Q: What does ML-r2SCAN+rVV10 give for RbYH4 (210) (Pcca)?
A: The ionization potential is 4.95 eV.

Task: estimate the ML-r²SCAN result for MgTl2I4 (110) (P42/mbc).
Answer: ionization potential 5.90 eV

Task: estimate the ML-r²SCAN result for the (10-2) surface of LuTaO3 (P21).
Answer: ionization potential 3.53 eV

Q: What does ML-r²SCAN give for BaLaFe3O7 (001) (Cmm2)?
A: The ionization potential is 4.00 eV.

Q: What does ML-r²SCAN give for InAl2As3 (10-10) (P63mc)?
A: The ionization potential is 5.38 eV.

Q: What does ML-r2SCAN+rVV10 give for K2ReBr6 (10-10) (P-31m)?
A: The ionization potential is 5.64 eV.

Q: What does ML-r2SCAN+rVV10 give for NaAlTeS (13-3) (Cc)?
A: The ionization potential is 5.36 eV.

Q: What does ML-r²SCAN give for NaLaCuO3 (001) (C2/m)?
A: The ionization potential is 2.98 eV.

Q: What does ML-r²SCAN give for the (110) surface of La3GaTe6 (Cmc21)?
A: The ionization potential is 4.81 eV.

Task: estimate the ML-r2SCAN+U result for Sr26CaO27 (111) (Fm-3m).
Answer: ionization potential 3.14 eV

Task: estimate the ML-r²SCAN result for the (10-1) surface of Ba3Al3N5 (P-1).
Answer: ionization potential 1.76 eV

Q: What does ML-r²SCAN give for Mg4SnSe2Te3 (001) (P4/nmm)?
A: The ionization potential is 4.46 eV.